Estimates for ideal, clean interfaces

crystal	theory	remark	result
AuI(001) on top of Mg3NF3(100)	ML-estimated r²SCAN+rVV10	-	separation work 0.28 J m⁻²
ZrPtGe(100) on top of KBr(110)	ML-estimated r²SCAN+rVV10	this method failed a lab check: work of separation	separation work 0.71 J m⁻²
Pm-3m Cu3Au(111) on Pm-3m TiTc(111)	ML-estimated r²SCAN+rVV10	-	separation work 3.6 J m⁻²
tetragonal MoO2(100) on top of La4Ti3O12(0001)	ML-estimated r²SCAN+rVV10	this method failed a lab check: work of separation	separation work 0.97 J m⁻²
NbP(103) on top of HfTe2(0001)	ML-estimated r²SCAN+rVV10	-	separation work 0.44 J m⁻²
K(110) deposited on HfO2(001) (baddeleyite structure)	ML-estimated r²SCAN+rVV10	this method failed a lab check: a work of adhesion's change between two substrates	ideal work of separation (W_sep) 0.81 J m⁻²
β-Co(111) on top of Po(100)	ML-estimated r²SCAN+rVV10	-	separation work 1.8 J m⁻²
TaS3(10-2) on top of PtSn(10-10)	ML-estimated r²SCAN+rVV10	-	separation work 0.45 J m⁻²
TiSi2(010) (Fddd) on top of W2B(211)	ML-estimated r²SCAN+rVV10	-	separation work 4.31 J m⁻²
Nb(110) on top of AgScO2(0001)	ML-estimated r²SCAN+rVV10	this method failed a lab check: work of separation	separation work 2.29 J m⁻²
ScGe(010) on top of tetragonal PbTiO3(210)	ML-estimated r²SCAN+rVV10	this method failed a lab check: work of separation	separation work 2.11 J m⁻²
Sb(0001) on B-ended ScB2(0001) (aluminium diboride structure)	ML-estimated r²SCAN+rVV10	this method has passed no lab check, and failed one on pairs that react	ideal work of separation (W_sep) 1.44 J m⁻²
HfB12(100) on top of LaCu2(0001)	ML-estimated r²SCAN+rVV10	-	separation work 3.44 J m⁻²
Tm(10-11) on top of TmNiSb(110)	ML-estimated r²SCAN+rVV10	this method failed a lab check: work of separation	separation work 2.48 J m⁻²
Ta2GaC(0001) on top of CaAl4O7(100)	ML-estimated r²SCAN+rVV10	this method failed a lab check: work of separation	separation work 2.05 J m⁻²
P63/mmc Os(0001) on Pnma LaGaO3(110)	ML-estimated r²SCAN+rVV10	this method failed a lab check: work of separation	separation work 1.66 J m⁻²
P6/mmm AlB2(10-12) on Imma BaAg2(112)	ML-estimated r²SCAN+rVV10	-	separation work 1.82 J m⁻²
Ag(111) on top of Pt(100)	ML-estimated r²SCAN+rVV10	-	separation work 3.21 J m⁻²
LiCl(100) on top of Sr3V2O8(01-12)	ML-estimated r²SCAN+rVV10	-	separation work 0.68 J m⁻²
ScSe(100) on top of NbAs(001)	ML-estimated r²SCAN+rVV10	-	separation work 2.28 J m⁻²
Fd-3m LaRh2(110) on Cmcm ScGe2(010)	ML-estimated r²SCAN+rVV10	-	separation work 3.48 J m⁻²
Sr2NBr(10-11) on top of Bi2O2S(021)	ML-estimated r²SCAN+rVV10	-	separation work 0.97 J m⁻²
Cu(111) on top of ZnSiN2(100)	ML-estimated r²SCAN+rVV10	this method failed a lab check: work of separation	separation work 2 J m⁻²
Ba2CaWO6(101) on top of trigonal Pr2O3(0001)	ML-estimated r²SCAN+rVV10	-	separation work 1.02 J m⁻²
HoTl(110) on top of RbSmSe2(10-14)	ML-estimated r²SCAN+rVV10	this method failed a lab check: work of separation	separation work 0.93 J m⁻²
Ho(0001) on top of hexagonal YSi2(10-10)	ML-estimated r²SCAN+rVV10	-	separation work 2.79 J m⁻²
C2/m TaTe2(20-1) on Pm-3m VRh3(111)	ML-estimated r²SCAN+rVV10	-	separation work 1.73 J m⁻²
SnS2(0001) on top of 6H SiC(0001)A	ML-estimated r²SCAN+rVV10	-	separation work 1.02 J m⁻²
ZrSiS(001) on top of Ba2OTe(001)	ML-estimated r²SCAN+rVV10	this method failed a lab check: work of separation	separation work 0.49 J m⁻²
Immm CsS(011) on R3m BaTiO3(11-20)	ML-estimated r²SCAN+rVV10	-	separation work 0.46 J m⁻²
Cu15Si4(110) on top of BaPd(010)	ML-estimated r²SCAN+rVV10	-	separation work 1.93 J m⁻²
Be(0001) deposited on BaO-terminated BaSnO3(001) (cubic perovskite structure)	ML-estimated r²SCAN+rVV10	this method failed a lab check: a work of adhesion's change between two substrates	ideal work of separation (W_sep) 0.78 J m⁻²